Estimated by a model fitted to DFT

- monoclinic HfO2 (P21/c), S on O's site next to interstitial C: ML-estimated hybrid DFT (HSE06) (remark: shallow levels aren't counted) transition level (3−/4−) above E_v 5.65 eV